Neural-network predictions for real and hypothetical materials:

According to ML-DD-r2SCANH with spin-orbit coupling, K2Zn7TeO11 in Pbcn, orthorhombic has an excess of the least direct gap over the band gap by DD-r2SCANH of 0.00 eV.
According to ML-DD-r2SCANH with spin-orbit coupling, Ta2Cd2Cu4SnS10 in P-1, triclinic has an excess of the least direct gap over the band gap by DD-r2SCANH of 0.05 eV.
According to ML-DD-r2SCANH with spin-orbit coupling, MgIrTlH6 in P312 has an excess of the least direct gap over the band gap by DD-r2SCANH of 0.42 eV.
At the ML-DD-r2SCANH level, Ca3As2 in Ia-3, cubic shows an excess of the least direct gap over the band gap by DD-r2SCANH of 0.02 eV.
At the ML-DD-r2SCANH with spin-orbit coupling level, LiLuMo2O8 in I-4, tetragonal shows an excess of the least direct gap over the band gap by DD-r2SCANH of 0.03 eV.
At the ML-DD-r2SCANH with spin-orbit coupling level, ZrNbO4F in Cc, monoclinic shows an excess of the least direct gap over the band gap by DD-r2SCANH of 0.13 eV.
At the ML-DD-r2SCANH with spin-orbit coupling level, AgZnInSe3 in P1 shows an excess of the least direct gap over the band gap by DD-r2SCANH of 0.00 eV.
According to ML-DD-r2SCANH with spin-orbit coupling, ordered ZnS0.25Se0.75 in Pmn2_1, orthorhombic has an excess of the least direct gap over the band gap by DD-r2SCANH of 0.00 eV.
According to ML-DD-r2SCANH with spin-orbit coupling, Na2TaGa3O7 in Pbcm, orthorhombic has an excess of the least direct gap over the band gap by DD-r2SCANH of 0.04 eV.
At the ML-DD-r2SCANH with spin-orbit coupling level, Ba2AuP in Fm-3m, cubic shows an excess of the least direct gap over the band gap by DD-r2SCANH of 0.07 eV.
At the ML-DD-r2SCANH with spin-orbit coupling level, Ba7TiCd2O11 in Pa-3, cubic shows an excess of the least direct gap over the band gap by DD-r2SCANH of 0.01 eV.
According to ML-DD-r2SCANH with spin-orbit coupling, CsPdGe2Cl6 in Pa-3, cubic has an excess of the least direct gap over the band gap by DD-r2SCANH of 0.01 eV.